ML-DFT-HSE06 gives Cu2P3Ru9O21 in P-6, no. 174 an estimated energy band gap of 0.1 eV.
ML-DFT-HSE06 gives FeScRuO6 in P-31c an estimated energy band gap of 0.0 eV.
ML-DFT-HSE06 predicts that SrMn2O4 in Pmmn has an estimated energy band gap of 3.7 eV.
ML-DFT-HSE06 predicts that ScCr2As3 in R3m, no. 160 has an estimated energy band gap of 0.0 eV.
ML-DFT-HSE06 predicts that barium titanium selenide in F-43m, no. 216 has an estimated energy band gap of 0.0 eV.
ML-DFT-HSE06 gives Sc6ZnP2S3 in P-43m, no. 215 an estimated energy band gap of 0.0 eV.
ML-DFT-HSE06 predicts that LaTh6AlS18 in Pna21, no. 33 has an estimated energy band gap of 2.1 eV.
ML-DFT-HSE06 gives RbFeAtO6 in C2 an estimated energy band gap of 1.7 eV.
ML-DFT-HSE06 gives CsBr2F7 in P21/c an estimated energy band gap of 4.9 eV.
ML-HSEsol predicts that AsCu7In8Te16 in I-4, no. 82 has an estimated energy band gap of 0.2 eV.
ML-DFT-HSE06 gives Cd2SiS4 in I-42m, no. 121 an estimated energy band gap of 3.3 eV.
ML-DFT-HSE06 gives Rh(BF4)F2 in I422, no. 97 an estimated energy band gap of 3.8 eV.